Estimated by a model fitted to DFT

β-Ga₂O₃ (C2/m, monoclinic), S(O)–Sr(Ga) center / ML-HSE06 (remark: shallow levels aren't counted) / transition level ε(+1/−1) measured from the VBM: 2.16 eV
alpha-quartz GeO₂, Hf(Ge)–Zn(Ge) center / ML-predicted HSE06 (remark: shallow levels aren't counted) / transition level ε(−1/−2) measured from the VBM: 2.73 eV
ferroelectric orthorhombic HfO₂, N(O)–Sc(Hf) center / surrogate HSE06 (remark: shallow levels aren't counted) / transition level ε(+2/+1) measured from the VBM: 1.9 eV
c-In₂O₃, Cu(In)–Re(In) center / surrogate HSE06 (remark: shallow levels aren't counted) / transition level ε(+2/+1) measured from the VBM: 1.84 eV
alpha-Al2O3 (R-3c), Fe on Al's site next to a vacancy of Al / ML-predicted HSE06 (remark: shallow levels aren't counted) / transition level ε(0/−1) measured from the VBM: 1.28 eV
4H-SiC (P63mc), Ti on C's site next to interstitial N / ML-HSE06 (remark: shallow levels aren't counted) / transition level ε(+2/+1) measured from the VBM: 0.71 eV
HfZrO4 (Pc), Ta on Hf's site next to Ta on Zr's site, an ordered alloy / ML-estimated HSE06 (remark: shallow levels aren't counted) / transition level ε(0/−1) measured from the VBM: 5 eV
wurtzite AlN (P63mc), interstitial Cr next to interstitial H / ML-HSE06 (remark: shallow levels aren't counted) / transition level ε(+3/+2) measured from the VBM: 1.19 eV
zinc-blende InP (F-43m), Cl on P's site next to I on P's site / ML-HSE06 (remark: shallow levels aren't counted) / transition level ε(+2/0) measured from the VBM: 1.23 eV
2H-MoS₂ (P6₃/mmc, hexagonal), Be(Mo)–Nb(Mo) center / ML-HSE06 (remark: shallow levels aren't counted) / transition level ε(−1/−2) measured from the VBM: 0.73 eV
alpha-quartz SiO2 (P3221), C on Si's site next to Ca on Si's site / ML-HSE06 (remark: shallow levels aren't counted) / transition level ε(+1/0) measured from the VBM: 1.32 eV
sinoite (Si₂N₂O), As(N)–Beᵢ center / ML-HSE06 (remark: shallow levels aren't counted) / transition level ε(+2/0) measured from the VBM: 3.61 eV
Si, Se(Si)–Cuᵢ center / ML-predicted HSE06 (remark: shallow levels aren't counted) / transition level ε(+1/0) measured from the VBM: 0.89 eV
rutile SnO2 (P42/mnm), N on O's site next to Zr on Sn's site / ML-HSE06 (remark: shallow levels aren't counted) / transition level ε(0/−1) measured from the VBM: 2.4 eV
monoclinic ZrO2 (P21/c), As on O's site next to In on Zr's site / ML-estimated HSE06 (remark: shallow levels aren't counted) / transition level ε(+2/+1) measured from the VBM: 2.45 eV
h-BN, Be(B)–Crᵢ center / surrogate HSE06 (remark: shallow levels aren't counted) / transition level ε(+1/0) measured from the VBM: 3.04 eV
GaN, Y(Ga)–Nᵢ center / ML-estimated HSE06 (remark: shallow levels aren't counted) / transition level ε(+3/+2) measured from the VBM: 0.09 eV
MgO (Fm-3m), Mg on O's site next to interstitial Cr / ML-estimated HSE06 (remark: shallow levels aren't counted) / transition level ε(+3/+2) measured from the VBM: 2.91 eV
zinc-blende GaAs (F-43m), Mo on Ga's site next to Zn on Ga's site / ML-HSE06 (remark: shallow levels aren't counted) / transition level ε(0/−1) measured from the VBM: 1.02 eV
fluorite CaF₂, Cᵢ–Nᵢ center / ML-predicted HSE06 (remark: shallow levels aren't counted) / transition level ε(0/−1) measured from the VBM: 5.65 eV
2H-WS₂, Na(W)–V(S) center / ML-HSE06 (remark: shallow levels aren't counted) / transition level ε(−1/−2) measured from the VBM: 0.94 eV
cubic diamond (C), Si(C)–Cᵢ center / ML-HSE06 (remark: shallow levels aren't counted) / transition level ε(−1/−2) measured from the VBM: 4.59 eV
cubic Sc₂O₃, N(O)–S(O) center / estimated HSE06 (remark: shallow levels aren't counted) / transition level ε(+3/+1) measured from the VBM: 1.99 eV
tetragonal SrTiO₃, Ag(Ti)–C(O) center / ML-estimated HSE06 (remark: shallow levels aren't counted) / transition level ε(−3/−4) measured from the VBM: 3.07 eV